To the reader: each result here is what a machine-learned model estimates the named functional would give, not a calculation or measurement. Some random noise has been added.

Our ML-estimated DFT (r2SCAN) estimate of the relaxed separation work for the interface between Nb(110) and tugarinovite-type MoO2(010) containing 13.0 B atoms per square nanometre (remark: not checked against measurements) is 1.8 J/m2.
In the ML-estimated DFT (r2SCAN) description of W(110)/Mn5Si3-type Ti5Si3(10-10) with an amount of Cr equivalent to 0.41 ML between film and substrate (remark: not checked against measurements), the interfacial work of separation (both surfaces relaxed, impurity retained by the one that binds it more strongly) is about 4.1 J/m2.
Result for the S interstitial bound to the dopant-decorated vacancy SiV in α-Ge, ML-estimated hybrid DFT (HSE06) level, interstitial detachment energy (cost of moving the added interstitial far from the cluster, all species neutral): 3.2 eV.
What does ML-estimated hybrid DFT (HSE06) give for the pair binding energy (neutral charge states, negative if unbound) of Sb substituting for S and an adsorbed Mo atom side by side in single-layer MoS2? about 1.11 eV.
Modelling $\mathrm{Li_{i}}$–$\mathrm{Hf_{i}}$ in α-Ge with ML-estimated hybrid DFT (HSE06), one finds that the binding energy of the complex (positive means attraction) for neutral defects is about 0.78 eV.
When a pair made of a chromium-for-gallium substitution and a cadmium-for-gallium substitution in beta-Ga2O3 (C2/m, #12) is treated with ML-estimated hybrid DFT (HSE06), the complex binding energy for neutral pair from neutral constituents (positive means attraction) is 1.6 eV.
The predicted interface segregation energy for As at a site normally held by Si at the junction of IrGe (MnP type) and Si(111) (remark: an idealized interface), using ML-estimated DFT (r2SCAN), is about -0.3 eV.
For a system consisting of the interface between Au(111) and MnP-type PdSi(111) containing Cl at a coverage of 1/3 ML (remark: this method has passed no lab check, and failed one on pairs that react), the ML-estimated r²SCAN+rVV10 interfacial work of separation (both surfaces relaxed, impurity retained by the one that binds it more strongly) is 0.5 J/m2.
